Predictions of a model fitted to DFT for known or invented materials (not simulated directly)

- Si$_{1-x}$Ge$_x$ (x = 0.71875)/Si$_{1-x}$Ge$_x$ (x = 0.6875) heterojunction, (001) orientation, at the in-plane lattice constant of Ge: ML-HSE06 + SOC (remark: this method failed a lab check) barrier height for holes going from the first layer to the second layer 0.02 eV
- AlAs$_{1-x}$Sb$_x$ (x = 0.6875)/Hg$_{0.25}$Cd$_{0.75}$S$_{0.125}$Se$_{0.875}$ heterojunction, (001) orientation, at the in-plane lattice constant of AlAs$_{0.125}$Sb$_{0.875}$: ML-HSE06 + SOC (remark: this method failed a lab check) barrier height for holes going from the first layer to the second layer 0.82 eV
- CdTe/CdS$_{1-x}$Te$_x$ (x = 0.875) heterojunction, (001) orientation, at the in-plane lattice constant of InAs$_{0.75}$Sb$_{0.25}$: ML-HSE06 + SOC (remark: this method failed a lab check) barrier height for holes going from the first layer to the second layer 0.10 eV
- Hg$_{0.6875}$Cd$_{0.0625}$Mg$_{0.25}$S$_{0.6875}$Te$_{0.3125}$/Zn$_{0.5625}$Mg$_{0.4375}$Se$_{0.8125}$Te$_{0.1875}$ heterojunction, (001) orientation, at the in-plane lattice constant of InAs: ML-HSE06 + SOC (remark: this method failed a lab check) barrier height for holes going from the first layer to the second layer 0.25 eV
- Si$_{1-x}$Ge$_x$ (x = 0.65625)/Si$_{1-x}$Ge$_x$ (x = 0.46875) heterojunction, (001) orientation, at the in-plane lattice constant of Si$_{0.75}$Ge$_{0.25}$: ML-HSE06 + SOC (remark: this method failed a lab check) barrier height for holes going from the first layer to the second layer 0.21 eV
- In$_{0.5}$Ga$_{0.5}$As$_{0.75}$Sb$_{0.25}$/In$_{0.375}$Al$_{0.3125}$Ga$_{0.3125}$As heterojunction, (001) orientation, at the in-plane lattice constant of InP: ML-HSE06 + SOC (remark: this method failed a lab check) barrier height for holes going from the first layer to the second layer 0.45 eV
- In$_{0.125}$Al$_{0.8125}$Ga$_{0.0625}$N/In$_{0.0625}$Al$_{0.6875}$Ga$_{0.25}$N heterojunction, (0001) orientation, at the in-plane lattice constant of AlN: ML-HSE06 + SOC (remark: this method failed a lab check) barrier height for holes going from the first layer to the second layer -0.01 eV
- In$_x$Ga$_{1-x}$As (x = 0.6875)/In$_{0.5625}$Al$_{0.4375}$As$_{0.6875}$Sb$_{0.3125}$ heterojunction, (001) orientation, at the in-plane lattice constant of GaSb: ML-HSE06 + SOC (remark: this method failed a lab check) barrier height for holes going from the first layer to the second layer 0.02 eV
- InAs/In0.3125Ga0.6875As0.875Sb0.125 on GaAs0.3125Sb0.6875(001): ML-HSE06 + SOC (remark: this method failed a lab check) barrier height for holes going from the first layer to the second layer -0.14 eV
- In0.125Ga0.875As/In0.125Ga0.875As0.4375P0.5625 on GaAs(001): ML-HSE06 + SOC (remark: this method failed a lab check) barrier height for holes going from the first layer to the second layer 0.25 eV
- Zn$_{0.1875}$Cd$_{0.125}$Mg$_{0.6875}$S$_{0.75}$Se$_{0.25}$/Si$_{1-x}$Ge$_x$ (x = 0.40625) heterojunction, (001) orientation, at the in-plane lattice constant of GaAs: ML-HSE06 + SOC (remark: this method failed a lab check) barrier height for holes going from the first layer to the second layer -2.00 eV
- AlP$_{1-x}$Sb$_x$ (x = 0.9375)/GaP heterojunction, (001) orientation, at the in-plane lattice constant of InP: ML-HSE06 + SOC (remark: this method failed a lab check) barrier height for holes going from the first layer to the second layer 0.41 eV
- Cd$_{0.75}$Mg$_{0.25}$S$_{0.875}$Se$_{0.125}$/AlAs$_{1-x}$Sb$_x$ (x = 0.5) heterojunction, (001) orientation, at the in-plane lattice constant of InP: ML-HSE06 + SOC (remark: this method failed a lab check) barrier height for holes going from the first layer to the second layer -1.63 eV
- MgS$_{0.625}$Se$_{0.125}$Te$_{0.25}$/AlAs$_{1-x}$Sb$_x$ (x = 0.5625) heterojunction, (001) orientation, at the in-plane lattice constant of AlSb: ML-HSE06 + SOC (remark: this method failed a lab check) barrier height for holes going from the first layer to the second layer -1.40 eV
- In$_x$Ga$_{1-x}$As (x = 0.8125)/ZnS$_{0.3125}$Se$_{0.5}$Te$_{0.1875}$ heterojunction, (001) orientation, at the in-plane lattice constant of GaAs: ML-HSE06 + SOC (remark: this method failed a lab check) barrier height for holes going from the first layer to the second layer 0.93 eV
- AlSb/In$_x$Ga$_{1-x}$P (x = 0.9375) heterojunction, (001) orientation, at the in-plane lattice constant of InP: ML-HSE06 + SOC (remark: this method failed a lab check) barrier height for holes going from the first layer to the second layer 0.88 eV
- In$_x$Ga$_{1-x}$P (x = 0.5625)/Si$_{1-x}$Ge$_x$ (x = 0.34375) heterojunction, (001) orientation, at the in-plane lattice constant of GaAs: ML-HSE06 + SOC (remark: this method failed a lab check) barrier height for holes going from the first layer to the second layer -0.50 eV
- Si$_{1-x}$Ge$_x$ (x = 0.1875)/Si$_{1-x}$Ge$_x$ (x = 0.03125) heterojunction, (001) orientation, at the in-plane lattice constant of AlAs$_{0.8125}$P$_{0.1875}$: ML-HSE06 + SOC (remark: this method failed a lab check) barrier height for holes going from the first layer to the second layer 0.09 eV
- AlP$_{1-x}$Sb$_x$ (x = 0.125)/Al$_x$Ga$_{1-x}$Sb (x = 0.0625) heterojunction, (001) orientation, at the in-plane lattice constant of ZnTe: ML-HSE06 + SOC (remark: this method failed a lab check) barrier height for holes going from the first layer to the second layer -0.83 eV
- In$_{0.5625}$Ga$_{0.4375}$As$_{0.0625}$P$_{0.9375}$/In$_{0.125}$Al$_{0.75}$Ga$_{0.125}$As heterojunction, (001) orientation, at the in-plane lattice constant of GaAs: ML-HSE06 + SOC (remark: this method failed a lab check) barrier height for holes going from the first layer to the second layer -0.05 eV
- Si$_{1-x}$Ge$_x$ (x = 0.5625)/In$_{0.25}$Al$_{0.75}$As$_{0.5625}$Sb$_{0.4375}$ heterojunction, (001) orientation, at the in-plane lattice constant of In$_{0.75}$Al$_{0.25}$As: ML-HSE06 + SOC (remark: this method failed a lab check) barrier height for holes going from the first layer to the second layer 0.47 eV
- In$_x$Al$_{1-x}$P (x = 0.0625)/In$_{0.75}$Al$_{0.25}$As$_{0.25}$P$_{0.75}$ heterojunction, (001) orientation, at the in-plane lattice constant of In$_{0.0625}$Ga$_{0.9375}$As: ML-HSE06 + SOC (remark: this method failed a lab check) barrier height for holes going from the first layer to the second layer -0.47 eV
- In$_x$Ga$_{1-x}$As (x = 0.5625)/Al$_{0.3125}$Ga$_{0.6875}$As$_{0.6875}$P$_{0.3125}$ heterojunction, (110) orientation, at the in-plane lattice constant of AlAs: ML-HSE06 + SOC (remark: this method failed a lab check) barrier height for holes going from the first layer to the second layer 0.51 eV
- In$_{0.5625}$Al$_{0.4375}$As$_{0.0625}$P$_{0.9375}$/InAs$_{1-x}$P$_x$ (x = 0.3125) heterojunction, (001) orientation, at the in-plane lattice constant of In$_{0.875}$Al$_{0.125}$As: ML-HSE06 + SOC (remark: this method failed a lab check) barrier height for holes going from the first layer to the second layer -0.22 eV
- Ge/Ge$_{1-x}$Sn$_x$ (x = 0.03125) heterojunction, (001) orientation, at the in-plane lattice constant of AlP$_{0.75}$Sb$_{0.25}$: ML-HSE06 + SOC (remark: this method failed a lab check) barrier height for holes going from the first layer to the second layer -0.08 eV
- In$_{0.125}$Al$_{0.1875}$Ga$_{0.6875}$As$_{0.1875}$Sb$_{0.8125}$/In$_{0.6875}$Ga$_{0.3125}$As$_{0.375}$Sb$_{0.625}$ heterojunction, (001) orientation, at the in-plane lattice constant of GaSb: ML-HSE06 + SOC (remark: this method failed a lab check) barrier height for holes going from the first layer to the second layer -0.07 eV
- GaSb/Hg$_x$Cd$_{1-x}$S (x = 0.1875) heterojunction, (110) orientation, at the in-plane lattice constant of InP: ML-HSE06 + SOC (remark: this method failed a lab check) barrier height for holes going from the first layer to the second layer 2.02 eV
- MgS$_{1-x}$Te$_x$ (x = 0.625)/Al$_{0.75}$Ga$_{0.25}$As$_{0.4375}$Sb$_{0.5625}$ heterojunction, (110) orientation, at the in-plane lattice constant of Hg$_{0.5}$Cd$_{0.5}$S: ML-HSE06 + SOC (remark: this method failed a lab check) barrier height for holes going from the first layer to the second layer -1.12 eV
- ZnSe0.8125Te0.1875/AlAs on Ge(001): ML-HSE06 + SOC (remark: this method failed a lab check) barrier height for holes going from the first layer to the second layer -0.10 eV
- Si0.09375Ge0.90625/Si0.875Ge0.03125Sn0.09375 on Si(001): ML-HSE06 + SOC (remark: this method failed a lab check) barrier height for holes going from the first layer to the second layer 0.54 eV
- GaAs$_{1-x}$Sb$_x$ (x = 0.6875)/Al$_{0.6875}$Ga$_{0.3125}$As$_{0.5625}$Sb$_{0.4375}$ heterojunction, (001) orientation, at the in-plane lattice constant of InP: ML-HSE06 + SOC (remark: this method failed a lab check) barrier height for holes going from the first layer to the second layer 0.55 eV
- Al$_{0.875}$Ga$_{0.125}$As$_{0.3125}$P$_{0.6875}$/GaAs heterojunction, (001) orientation, at the in-plane lattice constant of GaAs: ML-HSE06 + SOC (remark: this method failed a lab check) barrier height for holes going from the first layer to the second layer -0.72 eV